According to ML-DD-RSH-CAM, Se vacancy in HgGa4As4Se (Cm) (remark: further charges may be stable) has an ε(0/−) − E$_v$ of 0.95 eV. At the ML-HSE06 with spin–orbit coupling level, an InGaAs (31.25% In)/In$_{0.125}$Al$_{0.875}$As$_{0.6875}$P$_{0.3125}$ heterostructure, coherently strained to (001)-oriented GaAs (remark: this method failed a lab check) shows a conduction band lineup (second layer measured from the first layer) of 0.37 eV.